# A fitted model's guesses for materials that may not exist (not calculations)

According to ML-r2SCAN, Sr8Be2GeSn5B4O28 (P1) has a shear modulus G of 65 GPa.

According to ML-r²SCAN+rVV10, Rb2Na3SbTe6 (P21) has a shear modulus G of 8.5 GPa.

According to ML-r2SCAN, MnPd8Si3 (Pm-3m) has a shear modulus G of 51 GPa.

At the ML-r2SCAN level, LiI (F-43m) shows a shear modulus G of 5.3 GPa.

According to ML-r²SCAN+rVV10, Bi3Co3VLu (Pmm2) has a shear modulus G of 37.4 GPa.

At the ML-r2SCAN level, Zr3La4O12 (P-1) shows a shear modulus G of 63 GPa.

According to ML-r2SCAN, V4SnSe8 (I-4m2) has a shear modulus G of 31.2 GPa.

At the ML-r2SCAN level, Sn3Ga2Ba (P6/mmm) shows a shear modulus G of 10.3 GPa.

At the ML-r2SCAN level, RbCd2O4 (Fd-3m) shows a shear modulus G of 17.9 GPa.

According to ML-r2SCAN, MoBeNaO6 (P2) has a shear modulus G of 23.9 GPa.

At the ML-r2SCAN level, ZnPdSr6 (P-31c) shows a shear modulus G of 8.7 GPa.

According to ML-r2SCAN, Rh8Eu3B6 (Fmmm) has a shear modulus G of 96 GPa.

According to ML-r²SCAN+U+rVV10, Mn3Fe4Nb6O24 (P-1) has a shear modulus G of 55 GPa.

At the ML-r2SCAN level, Pd65Ni3Cu3Cr3Mg2 (R-3m) shows a shear modulus G of 56 GPa.

At the ML-r2SCAN level, PtPdMn2 (I4/mmm) shows a shear modulus G of 80 GPa.

At the ML-r²SCAN+rVV10 level, RhSiInSb (C2/c) shows a shear modulus G of 33.6 GPa.

According to ML-r2SCAN, Cu5Li2Ge4O14 (P-1) has a shear modulus G of 37.8 GPa.

According to ML-r²SCAN+rVV10, CdSr2Se3 (Pnma) has a shear modulus G of 23.9 GPa.

According to ML-r2SCAN, CoBr2·4H2O (P21/c) has a shear modulus G of 9.6 GPa.

According to ML-r2SCAN, RhPd7Sn8Fe16 (F-43m) has a shear modulus G of 37.2 GPa.

At the ML-r²SCAN+rVV10 level, GeSnTe3 (R3m) shows a shear modulus G of 11.1 GPa.

According to ML-r2SCAN, Hf21Lu6N26 (I4mm) has a shear modulus G of 172 GPa.

According to ML-r2SCAN, InYGe2 (P4/mmm) has a shear modulus G of 27.8 GPa.

At the ML-r2SCAN level, MnY31 (P4/mmm) shows a shear modulus G of 24.4 GPa.

At the ML-r2SCAN level, Rh2La3O7 (Cmc21) shows a shear modulus G of 50 GPa.

According to ML-r²SCAN+U, Cu2BiO4 (C2/c) has a shear modulus G of 51 GPa.

According to ML-r2SCAN, Ag4InSb (F-43m) has a shear modulus G of 17.4 GPa.

According to ML-r²SCAN+rVV10, SiH2S (Amm2) has a shear modulus G of 9.9 GPa.

According to ML-r2SCAN, Ge3O (P6222) has a shear modulus G of 35.1 GPa.

According to ML-r²SCAN+U, CrNdO3 (Pm-3m) has a shear modulus G of 122 GPa.

At the ML-r2SCAN level, NiZrN (P42/mmc) shows a shear modulus G of 106 GPa.

According to ML-r2SCAN, CaLaZnPO4F4 (P-1) has a shear modulus G of 37.0 GPa.